1. P63/mmc TiSe(10-10) on R-3m Ca2Pt3O8(0001): ML-r2SCAN+rVV10 with HSE06 band edges (remark: this method failed a lab check) p-type barrier height 1.1 eV
2. WC-type ZrTe (10-11)/rhombohedral BiFeO3 (11-20) contact: ML-r2SCAN+rVV10 with HSE06 band edges (remark: this method failed a lab check) p-type barrier height 2.4 eV